Properties predicted by machine learning for possibly hypothetical materials (not simulated directly).

compound	symmetry	theory	remark	ω_max(Γ) [cm-1]
HgC4N3H5Cl2	P21/m, no. 11	ML-r²SCAN+rVV10	without LO-TO splitting	3439
K2NbGa2O2F7	I4/mmm, no. 139	ML-r²SCAN	without LO-TO splitting	750
AgYSF2	Cmcm	ML-r²SCAN	without LO-TO splitting	427
CaYF6	P-1	ML-r²SCAN+U	without LO-TO splitting	503
H19C9N3O9	P-4, no. 81	ML-r²SCAN	without LO-TO splitting	3580
Bi2Mg15Te12	R-3, no. 148	ML-r²SCAN+rVV10	without LO-TO splitting	310
SrHf19ReO41	Cm	ML-r²SCAN	without LO-TO splitting	809
CuZrF6	P-1	ML-r²SCAN	without LO-TO splitting	624
ordered Al0.5Ga2.5Cu2	P4/mmm, no. 123	ML-r²SCAN	without LO-TO splitting	253
SrNdAlGeO6	P21/m, no. 11	ML-r²SCAN	without LO-TO splitting	795
Cr5Te2Se6	C2/m, no. 12	ML-r²SCAN+rVV10	without LO-TO splitting	277
ZnAl2S4	Fd-3m	ML-r²SCAN	without LO-TO splitting	452